Si0.47B0.32Al0.21O1.735 glass
functional: ML-r2SCAN+rVV10
remark: a learned potential made the glass
average cation CN: 3.71

a-(ZnO)0.61(GeO2)0.35(WO3)0.04
functional: ML-r2SCAN+rVV10
remark: a learned potential made the glass
average cation CN: 4.37